Approximate values from a learned model (not first-principles results)

compound; symmetry; system; theory; change in net magnetisation [Bohr magnetons]
MnNb2O6; C2/c; neutral O vacancy, O-rich; ML-r²SCAN; 0.00
Ta3TiN4; Pm-3m; neutral nitrogen vacancy (VN), under nitrogen-rich conditions; ML-r²SCAN; 0.01
SrZnSi; Pnma; neutral silicon vacancy (VSi), under silicon-rich conditions; ML-r²SCAN; 0.00
Ga2ZrO5; Cmcm; neutral zirconium vacancy (VZr), under zirconium-rich conditions; ML-r²SCAN; 0.65
LaTaO4; I41/amd; neutral tantalum vacancy (VTa), under tantalum-rich conditions; ML-r²SCAN; 1.04
La3Co2Ir; P-3m1; neutral cobalt vacancy (VCo), under cobalt-rich conditions; ML-r²SCAN; 1.16
NbSbF10; P-1; neutral niobium vacancy (VNb), under niobium-rich conditions; ML-r²SCAN+rVV10; 0.95
AlZn3Ge; Pm-3m; neutral germanium vacancy (VGe), under germanium-rich conditions; ML-r²SCAN; -0.01
NaCa2Fe21Co3O40; P4bm; neutral Na vacancy, Na-rich; ML-r²SCAN+U; -0.90
CaSnGe3; I4mm; neutral germanium vacancy (VGe), under germanium-rich conditions; ML-r²SCAN; -0.01
Ba2Ac6Cu12O17; Pm; neutral actinium vacancy (VAc), under actinium-rich conditions; ML-r²SCAN; 1.68
Sc2GeSi3; C2221; neutral Sc vacancy, Sc-rich; ML-r²SCAN; 0.00
IrGaGe; Fddd; neutral germanium vacancy (VGe), under germanium-rich conditions; ML-r²SCAN; 0.00
CaZn; Cmcm; neutral calcium vacancy (VCa), under calcium-rich conditions; ML-r²SCAN; 0.00
La3Ni4Ge4; Immm; neutral germanium vacancy (VGe), under germanium-rich conditions; ML-r²SCAN; 0.00
Y2Fe2TeSO12; P321; neutral iron vacancy (VFe), under iron-rich conditions; ML-r²SCAN; 3.80
Ac2BiO2; I4/mmm; neutral bismuth vacancy (VBi), under bismuth-rich conditions; ML-r²SCAN; 0.01
MgLaFeVO6; Pc; neutral iron vacancy (Vac_Fe), under iron-rich conditions; ML-r²SCAN+U; 4.12
MgMn2Pd5; I4/mmm; neutral magnesium vacancy (VMg), under magnesium-rich conditions; ML-r²SCAN; 0.04
SrMo4O6; P4/mmm; neutral molybdenum vacancy (VMo), under molybdenum-rich conditions; ML-r²SCAN; 0.01
RhInSb2; P63/mmc; neutral antimony vacancy (VSb), under antimony-rich conditions; ML-r²SCAN; 0.00
RaSr2GaO4F; I4/mcm; neutral strontium vacancy (VSr), under strontium-rich conditions; ML-r²SCAN; 1.82
Ti5Nb3SnO; C2221; neutral Sn vacancy, Sn-rich; ML-r²SCAN; 0.01
MoNiAl4Ge2; R-3m; neutral nickel vacancy (VNi), under nickel-rich conditions; ML-r²SCAN; 0.00
Lu3ScO6; R-3; neutral lutetium vacancy (VLu), under lutetium-rich conditions; ML-r²SCAN; 1.09
GaAlN2; Pmc21; neutral Ga vacancy, Ga-rich; ML-r²SCAN; 3.14
V3Co3Sn4Te4; P-42m; neutral Te vacancy, Te-rich; ML-r²SCAN; 0.00
Be7Si4Ge3AsP13; I-4; neutral P vacancy, P-rich; ML-r²SCAN; 0.99
SrInMn2O5; P4/nmm; neutral manganese vacancy (VMn), under manganese-rich conditions; ML-r²SCAN+U; 4.67
Zr3In3C5; P63/mmc; neutral zirconium vacancy (VZr), under zirconium-rich conditions; ML-r²SCAN; 0.00
NbCoAu; Pnma; neutral gold vacancy (VAu), under gold-rich conditions; ML-r²SCAN; 0.09
Al5O6(BO3); Cmc21; neutral aluminum vacancy (VAl), under aluminum-rich conditions; ML-r²SCAN; 1.09